Surrogate-model predictions

2H-MoS2 (P63/mmc), C on Mo's site next to Re on Mo's site; ML-DFT-HSE06; binding energy (positive if they attract) (Fermi level at the valence band's top): 0.05 eV
zinc-blende GaP (F-43m), W on Ga's site next to interstitial F; ML-predicted DFT-HSE06; binding energy (positive if they attract) (W_Ga(+1) + F_i(-1) → W_Ga–F_i(0)): 0.75 eV
CuAu-I ordered InGaAs2 (P-4m2, no. 115), Fe dopant on an In site next to a Sc dopant on an In site, an ordered alloy; ML-estimated DFT-HSE06; binding energy (positive if they attract) (Fe_In(-1) + Sc_In(0) → Fe_In–Sc_In(-1)): -0.01 eV
alpha-quartz SiO2 (P3221), F on O's site next to interstitial O; estimated DFT-HSE06; binding energy (positive if they attract) (F_O(+1) + O_i(0) → F_O–O_i(+1)): 0.71 eV